AgF3 in No. 62 | ML-r²SCAN | bulk modulus: 28 GPa